Estimated by a model fitted to DFT

[ML-predicted HSE06] monoclinic hafnium dioxide in P21/c, tungsten–iron complex (W_Hf–Fe_i) (remark: shallow levels aren't counted): (4+/3+) transition level above the valence band = 1.96 eV
[ML-HSE06] ordered Hf0.5Zr0.5O2 in Pc, sodium–silicon complex (Na_Zr–Si_O), long-range-ordered alloy (remark: shallow levels aren't counted): (+/−) transition level above the valence band = 3.48 eV
[ML-predicted HSE06] alpha-quartz silicon dioxide, fluorine–lithium complex (F_i–Li_i) (remark: shallow levels aren't counted): (+/0) donor level above the valence band = 0.77 eV
[ML-HSE06] alpha-aluminium oxide in R-3c, sulfur–vacancy complex (S_O–Vac_Al) (remark: shallow levels aren't counted): (−/3−) transition level above the valence band = 3.42 eV
[ML-estimated HSE06] diamond cubic elemental silicon, bismuth–palladium complex (Bi_Si–Pd_Si) (remark: shallow levels aren't counted): (0/−) acceptor level above the valence band = 0.88 eV
[surrogate HSE06] monoclinic gallia, boron–vacancy complex (B_Ga–Vac_Ga) (remark: shallow levels aren't counted): (2−/3−) triple acceptor level above the valence band = 2.21 eV
[ML-predicted HSE06] BN in F-43m, Mg on B's site next to Sr on B's site (remark: shallow levels aren't counted): (−/2−) double acceptor level above the valence band = 2.9 eV
[estimated HSE06] wurtzite aluminium nitride in P63mc, nitrogen–zirconium complex (N_Al–Zr_Al) (remark: shallow levels aren't counted): (3−/4−) transition level above the valence band = 5.52 eV
[estimated HSE06] hexagonal lanthanum(III) oxide, silver–cadmium complex (Ag_La–Cd_La) (remark: shallow levels aren't counted): (3−/5−) transition level above the valence band = 5.2 eV
[estimated HSE06] 2H-molybdenum(IV) sulfide, potassium–nitrogen complex (K_i–N_i) (remark: shallow levels aren't counted): (+/0) donor level above the valence band = 0.37 eV
[surrogate HSE06] ZB gallium(III) arsenide, strontium–vacancy complex (Sr_Ga–Vac_Ga) (remark: shallow levels aren't counted): (3−/4−) transition level above the valence band = 1.25 eV
[surrogate HSE06] wurtzite GaN in P63mc, Na on Ga's site next to Sn on Ga's site (remark: shallow levels aren't counted): (+/0) donor level above the valence band = 0.26 eV
[surrogate HSE06] carbon in Fd-3m, sulfur–sodium complex (S_C–Na_i) (remark: shallow levels aren't counted): (+/0) donor level above the valence band = 3.59 eV
[estimated HSE06] 3C-carborundum, germanium–manganese complex (Ge_C–Mn_i) (remark: shallow levels aren't counted): (+/0) donor level above the valence band = 1.91 eV
[surrogate HSE06] sinoite (disilicon dinitride oxide), lutetium–chlorine complex (Lu_Si–Cl_i) (remark: shallow levels aren't counted): (−/2−) double acceptor level above the valence band = 3.52 eV
[ML-HSE06] monoclinic ZrO2 in P21/c, Al on Zr's site next to Ga on O's site (remark: shallow levels aren't counted): (2+/0) transition level above the valence band = 3.12 eV